Approximate values: calculated results with some random noise added.

The predicted binding energy (positive if they attract) (Na_Zn(-1) + v_Zn(-2) → Na_Zn–v_Zn(-3)) for a Zn vacancy complexed with Na incorporated on the Zn sublattice (V$_\text{Zn}$–Na$_\text{Zn}$) in cubic ZnS (remark: Na_Zn–v_Zn can rearrange into a lower defect), using approximate r2SCAN, is -0.66 eV.
This section concerns S incorporated on the N sublattice complexed with Hf incorporated on the Al sublattice (S$_\text{N}$–Hf$_\text{Al}$) in AlN, whose binding energy (positive if they attract) (Hf_Al(+1) + S_N(+1) → Hf_Al–S_N(+2)) in approximate r2SCAN is -0.87 eV.
Note on Cl incorporated on the Te sublattice complexed with Ag incorporated on the Cd sublattice (Cl$_\text{Te}$–Ag$_\text{Cd}$) in CdTe: binding energy (positive if they attract) (Fermi level at mid-gap) with approximate HSE06 is about 0.72 eV.
For a system consisting of interstitial F complexed with Ge incorporated on the Zr sublattice (F$_\text{i}$–Ge$_\text{Zr}$) in monoclinic ZrO$_{2}$ (P2$_{1}$/c) (remark: Ge_Zr–F_i(+2) can rearrange into a lower defect; Ge_Zr–F_i can rearrange into a lower defect; the host may rearrange around Ge_Zr–F_i(+2); F_i(+1) can rearrange into a lower defect; F_i can rearrange into a lower defect), the approximate HSE06 binding energy (positive if they attract) (Ge_Zr(+1) + F_i(+1) → Ge_Zr–F_i(+2)) is about -0.18 eV.
According to approximate HSE06, the binding energy (positive if they attract) (Fermi level at the valence band's top) for interstitial H complexed with interstitial H (H$_\text{i}$–H$_\text{i}$) in corundum (Al$_{2}$O$_{3}$) (remark: a lower state of H_i–H_i(+3) may be missing) equals 0.21 eV.
